An interstitial hydrogen atom in OsSi2 in #64 was studied in an ML model of the study of a defect (r²SCAN, against HSE06's band edges) (remark: further charges may be stable), where its ΔHf of the defect at EF = E_VBM + Eg/2 in its most favorable growth limit equals 1.42 eV. AlVZr2Mg2 in #187 was studied in ML-DFT (r2SCAN), where its plasma energy equals 1.96 eV. Within ML-DFT (r2SCAN), the neutral barium vacancy in Sn2Al3RuBa3 in #189 (Ba-rich growth conditions) is found to have an E_f of 2.25 eV. a (100)-oriented ZnAg2Br4 surface in #121 was studied in ML-r²SCAN+rVV10, where its E_vac − E_VBM equals 6.68 eV. Ru2B3 on an InGaP2(001) substrate was studied in ML-DFT (r2SCAN), where its interfacial energy equals 1.12 J/m2. Within ML-r²SCAN+rVV10 with HSE06 band edges, the Pt3Sn(111)–GeS monolayer interface (remark: this method failed a lab check) is found to have an n-type Schottky barrier of 1.18 eV. Within ML-r²SCAN+rVV10, I4/mmm Rb2HgO2(001)/Ibam SiS2(010) (remark: this method failed a lab check) is found to have a work of separation of 0.13 J/m2. KNbO3/SrHf0.25Sn0.75O3 on La0.5Bi0.5Al0.5Sc0.5O3(001) was studied in an ML model of a dielectric-dependent hybrid + SOC (remark: this method failed a lab check), where its VBO (KNbO3 − SrHf0.25Sn0.75O3) equals 0.60 eV. Within ML-r²SCAN+rVV10 with HSE06 band edges, the Fm-3m KBr(100)/P2/c InNbO4(010) heterojunction is found to have a VBO (KBr − InNbO4) of 0.09 eV. Within ML-DFT (r2SCAN), NiB on Si(110), with segregated Ge is found to have an interfacial energy of 0.55 J/m2. Within ML-r²SCAN+rVV10, C6H12N2O7P2 in #2 is found to have an electron effective mass m* of 9.4 m_0. CoFeCr2Ba2O8 in #8 was studied in ML-r²SCAN and HSE06, where its static relative permittivity equals 16.8. monoclinic PrAl3B4O12 was studied in ML-hybrid DFT (HSE06) (remark: 4f levels left out), where its predicted energy gap equals 7.05 eV. Interstitial scandium in Sc2KRbS4 in #187 was studied in ML-hybrid DFT (HSE06) (remark: further charges may be stable), where its charge-state transition level (+/0) referenced to the VBM equals 2.68 eV. Within ML-DFT (r2SCAN), a (100)-oriented Sn3Au2Ca surface in #12 is found to have a surface energy γ of 0.55 J/m2. Within ML-DFT (r2SCAN), the S impurity in Rh at T = 600 K is found to have a free energy change per solute atom on segregation from the bulk to grain boundaries of -1.57 eV.